Estimates for ideal, clean interfaces

Ir (110)/AlF3 (10-14) by ML-estimated r2SCAN+rVV10 (remark: this method failed a lab check: work of separation) => work of interfacial separation 0.7 J/m2
VP (10-10)/GaS (0001) by ML-estimated r2SCAN+rVV10 (remark: this method failed a lab check: work of separation) => work of interfacial separation 0.2 J/m2
Cr(110) on Mo-ended Mo3Si(001) (A15 structure) by ML-estimated r2SCAN+rVV10 (remark: this method has passed no lab check, and failed one on pairs that react) => work of separation (WoS) 4 J/m2
Na(110) on Ti2N(110) (anti-rutile structure) by ML-estimated r2SCAN+rVV10 (remark: this method has passed no lab check, and failed one on pairs that react) => work of separation (WoS) 1.2 J/m2
SrMg (100)/LiI (100) by ML-estimated r2SCAN+rVV10 (remark: this method failed a lab check: work of separation) => work of interfacial separation 0.5 J/m2
P63/mmc NiSb(10-10) on Cmcm Pd3Te2(010) by ML-estimated r2SCAN+rVV10 => work of interfacial separation 1.5 J/m2
V3B4 (112)/cubic SrZrO3 (100) by ML-estimated r2SCAN+rVV10 (remark: this method failed a lab check: work of separation) => work of interfacial separation 1.4 J/m2
Bi4Si3O12 (110)/tetragonal HfO2 (100) by ML-estimated r2SCAN+rVV10 => work of interfacial separation 1.4 J/m2
ThCu2P2 (0001)/Li2S (111) by ML-estimated r2SCAN+rVV10 => work of interfacial separation 1.1 J/m2
HfB12 (111)/Bi (0001) by ML-estimated r2SCAN+rVV10 => work of interfacial separation 0.9 J/m2
P63/mmc Hf(10-11) on I4/mmm Ba4Sb2O(101) by ML-estimated r2SCAN+rVV10 (remark: this method failed a lab check: work of separation) => work of interfacial separation 1.3 J/m2
HfSiS (001)/Ta2Ni (110) by ML-estimated r2SCAN+rVV10 => work of interfacial separation 2.8 J/m2
R-3m As(0001) on Fdd2 Au2O3(010) by ML-estimated r2SCAN+rVV10 (remark: this method failed a lab check: work of separation) => work of interfacial separation 1.4 J/m2
LaOCl (001)/CuCrO2 (1-102) by ML-estimated r2SCAN+rVV10 => work of interfacial separation 0.6 J/m2
TiAl3 (001)/Pd (111) by ML-estimated r2SCAN+rVV10 => work of interfacial separation 4.9 J/m2
Zr5Al3C (10-10)/MnF2 (100) by ML-estimated r2SCAN+rVV10 (remark: this method failed a lab check: work of separation) => work of interfacial separation 2.1 J/m2